# Values estimated by a neural network

crystal, space group, method, vibrational free energy (298 K) [meV/atom]
TiRu3C, "Pm-3m, No. 221", ML-r2SCAN, 14
olivine-type LiScSiO4, -, ML-r2SCAN, 65
C4H8Br2CoO2, "C2/c, No. 15", ML-r2SCAN+rVV10, 178
KAuF4, "I4/mcm, No. 140", ML-r2SCAN, -7
Rb3Sc(GaO3)2, "P2_1/c, No. 14", ML-r2SCAN, 13
Na3SbTe3, "R-3, No. 148", ML-r2SCAN+rVV10, -61
Mn2AlSn, "I4/mmm, No. 139", ML-r2SCAN, -19
Zr2Bi, "I4/mmm, No. 139", ML-r2SCAN, -43
Zr3TiSn4O12, "Pm, No. 6", ML-r2SCAN, 25
ZrZn3, "I4/mmm, No. 139", ML-r2SCAN, -32
Ca4SiN4, "P2_1/c, No. 14", ML-r2SCAN, 42
SrMgP3O2N5, "P2_1/c, No. 14", ML-r2SCAN, 83
IrGaCr4Se8, "F-43m, No. 216", ML-r2SCAN, -18
YSi2, P6/mmm, ML-r2SCAN, -8
CaBePF, R-3m, ML-r2SCAN, 30
Rh2Ta3, I4/mmm, ML-r2SCAN, -34
Ba2MgSi2O7, C2/c, ML-r2SCAN, 48
Ca3ErRhO6, R-3c, ML-r2SCAN, 29
PrMgMn2Si2, "R-3m, No. 166", ML-r2SCAN, -4
Sr2Cu2ZnO2Te2, "I4/mmm, No. 139", ML-r2SCAN, -33
Cd3BeS4, "Cmc2_1, No. 36", ML-r2SCAN, -9
NaHgBr3, "Pbcn, No. 60", ML-r2SCAN+U+rVV10, -76
Hg3MgS4, R3m, ML-r2SCAN, -42
CdMgSnO4, "Imma, No. 74", ML-r2SCAN, 38
ZnIn2Se4, "Fd-3m, No. 227", ML-r2SCAN, -41
Se2O5, "P2_1, No. 4", ML-r2SCAN, 40
Mg2SeBr2, "R-3m, No. 166", ML-r2SCAN+rVV10, -27
LiErS2, "P-4m2, No. 115", ML-r2SCAN, -3
MgCuV4O12, "C2/c, No. 15", ML-r2SCAN, 50
Mg3ZnO4, "P4/mmm, No. 123", ML-r2SCAN+rVV10, 49
Ac2MgAl2V2O10, "P2_1/c, No. 14", ML-r2SCAN, 45
NiZn7, "I4/mmm, No. 139", ML-r2SCAN, -34